Within ML-DFT-r2SCAN, Ra2PbCeO6 (R-3) is found to have a r2SCAN gap without the coupling of 2.43 eV. C14H32I2O8V2 (P-1) was studied in ML-DFT-r2SCAN, where its r2SCAN gap without the coupling equals 2.32 eV. Within ML-DFT-r2SCAN, Ra3CaMg4Cd6S14 (P-1) is found to have a r2SCAN gap without the coupling of 2.69 eV. Within ML-DFT-r2SCAN, GaNbO4 (Pnc2) is found to have a r2SCAN gap without the coupling of 3.64 eV. RaCaZnP2 (Cmc21) was studied in ML-DFT-r2SCAN, where its r2SCAN gap without the coupling equals 0.77 eV. Within ML-DFT-r2SCAN, C11H9I2TeO6 (P-1) is found to have a r2SCAN gap without the coupling of 1.60 eV. Within ML-DFT-r2SCAN, ReH6C4Se2N3 (C2/c) is found to have a r2SCAN gap without the coupling of 1.69 eV. Within ML-DFT-r2SCAN, Cd3UY2As6 (C2/m) is found to have a r2SCAN gap without the coupling of 0.57 eV. Rb2GeTe3O12 (R-3m) was studied in ML-DFT-r2SCAN, where its r2SCAN gap without the coupling equals 1.59 eV. Within ML-DFT-r2SCAN, Na3InAs2 (Ibam) is found to have a r2SCAN gap without the coupling of 0.90 eV. Sr21Np3NbO26 (Cc) was studied in ML-DFT-r2SCAN, where its r2SCAN gap without the coupling equals 0.76 eV. Na2SeBr6 (Fm-3m) was studied in ML-DFT-r2SCAN, where its r2SCAN gap without the coupling equals 1.99 eV. Within ML-DFT-r2SCAN, LiBePO4 (Pnma) is found to have a r2SCAN gap without the coupling of 7.29 eV. Within ML-DFT-r2SCAN, K6O2Te (C2/m) is found to have a r2SCAN gap without the coupling of 1.59 eV. Within ML-DFT-r2SCAN, Y3Ga5S12 (P21/m) is found to have a r2SCAN gap without the coupling of 2.26 eV. Within ML-DFT-r2SCAN, BeGa2Te4 (I-4) is found to have a r2SCAN gap without the coupling of 1.20 eV.